Machine-learning estimates, not calculations

surrogate r2SCAN+rVV10 run on cubic LuMg (100) grown on tetragonal Zr3GeO8 (001) (remark: this method failed a lab check: work of separation) finished: interfacial work of separation = 4.22 J m-2
surrogate r2SCAN+rVV10 run on Bi (0001) on a WB (112) (α-MoB type) substrate (remark: this method has passed no lab check, and failed one on pairs that react) finished: interfacial work of separation = 1.02 J m-2
surrogate r2SCAN+rVV10 run on cubic Rb2Se (111) grown on anosovite-type Ta3N5 (110) finished: interfacial work of separation = 0.61 J m-2
surrogate r2SCAN+rVV10 run on hexagonal Ru (10-11) grown on orthorhombic Ca3SiO (100) (remark: this method failed a lab check: work of separation) finished: interfacial work of separation = 2.03 J m-2
surrogate r2SCAN+rVV10 run on 3C-Ag (111) grown on distorted antiperovskite Ca3AsN (110) (remark: this method failed a lab check: work of separation) finished: interfacial work of separation = 0.98 J m-2
surrogate r2SCAN+rVV10 run on tetragonal MoSi2 (101) grown on NaCl-type ThP (100) finished: interfacial work of separation = 2.13 J m-2
surrogate r2SCAN+rVV10 run on orthorhombic Ir3Si4 (100) grown on tetragonal SrHCl (001) (remark: this method failed a lab check: work of separation) finished: interfacial work of separation = 0.32 J m-2
surrogate r2SCAN+rVV10 run on Fm-3m DyH2(111) on R-3m Bi2Te3(0001) (remark: this method failed a lab check: work of separation) finished: interfacial work of separation = 0.9 J m-2
surrogate r2SCAN+rVV10 run on tetragonal AcOBr (001) grown on orthorhombic Ca2Sn (100) finished: interfacial work of separation = 0.22 J m-2
surrogate r2SCAN+rVV10 run on Ce (111) on a NaF (001) (rock salt type) substrate (remark: this method failed a lab check: a work of adhesion's change between two substrates) finished: interfacial work of separation = 0.48 J m-2
surrogate r2SCAN+rVV10 run on L12-ordered CuAu3 (100) grown on cubic ScAuSn (100) (remark: this method failed a lab check: work of separation) finished: interfacial work of separation = 2.64 J m-2
surrogate r2SCAN+rVV10 run on antifluorite Rh2P (100) grown on hexagonal Ru (0001) finished: interfacial work of separation = 4.92 J m-2
surrogate r2SCAN+rVV10 run on P42/ncm AuBr(001) on C2/m AlNbO4(001) finished: interfacial work of separation = 0.19 J m-2
surrogate r2SCAN+rVV10 run on monoclinic HfTe3 (001) grown on tetragonal Mo2B (211) finished: interfacial work of separation = 1.86 J m-2
surrogate r2SCAN+rVV10 run on full-Heusler Co2FeAl (110) grown on hexagonal MoSe2 (0001) (remark: this method failed a lab check: work of separation) finished: interfacial work of separation = 1.11 J m-2
surrogate r2SCAN+rVV10 run on rhombohedral RbLaS2 (0001) grown on cubic GaP (111)B finished: interfacial work of separation = 0.56 J m-2
surrogate r2SCAN+rVV10 run on β-Mn-type Mo3Al2C (100) grown on monoclinic Nb2Se (001) finished: interfacial work of separation = 2.44 J m-2
surrogate r2SCAN+rVV10 run on cubic SrTiO3 (100) grown on orthorhombic SrBi2Ta2O9 (100) finished: interfacial work of separation = 1.92 J m-2
surrogate r2SCAN+rVV10 run on Pm-3m TmIn3(100) on Fm-3m Au(100) finished: interfacial work of separation = 2.62 J m-2
surrogate r2SCAN+rVV10 run on Pm-3m CsBr(100) on F-43m CdS(100) finished: interfacial work of separation = 1.09 J m-2
surrogate r2SCAN+rVV10 run on cubic MnS (100) grown on normal spinel MgIn2S4 (100) finished: interfacial work of separation = 0.65 J m-2
surrogate r2SCAN+rVV10 run on cubic FeNi3 (111) grown on cubic Ir (111) finished: interfacial work of separation = 4.92 J m-2
surrogate r2SCAN+rVV10 run on hexagonal WC (10-10) grown on antifluorite Rh2P (111) finished: interfacial work of separation = 3.85 J m-2
surrogate r2SCAN+rVV10 run on CuAu-type NbIr (100) grown on CaCu5-type YCo5 (0001) finished: interfacial work of separation = 4.59 J m-2
surrogate r2SCAN+rVV10 run on P63/mmc Ta3AlC2(0001) on Fm-3m CoSi2(110) finished: interfacial work of separation = 4.97 J m-2
surrogate r2SCAN+rVV10 run on P-3m1 PtSe2(0001) on R-3m Sb(0001) finished: interfacial work of separation = 0.36 J m-2
surrogate r2SCAN+rVV10 run on Be(0001) on LaGaO3(100) (orthorhombic perovskite structure) (remark: this method failed a lab check: a work of adhesion's change between two substrates) finished: interfacial work of separation = 1.36 J m-2
surrogate r2SCAN+rVV10 run on orthorhombic Ba3P4 (010) grown on orthorhombic AlInN2 (100) [wurtzite (11-20)] finished: interfacial work of separation = 0.99 J m-2
surrogate r2SCAN+rVV10 run on ReO3-type ScF3 (110) grown on orthorhombic Sb2S3 (100) finished: interfacial work of separation = 0.45 J m-2
surrogate r2SCAN+rVV10 run on trigonal Ti2O (01-11) grown on tetragonal Ti2N (111) finished: interfacial work of separation = 4.53 J m-2
surrogate r2SCAN+rVV10 run on tetragonal Nb5Se4 (100) grown on cubic HfO2 (110) (remark: this method failed a lab check: work of separation) finished: interfacial work of separation = 0.85 J m-2
surrogate r2SCAN+rVV10 run on cubic LaPd3 (111) grown on cubic LaZn (111) finished: interfacial work of separation = 2.29 J m-2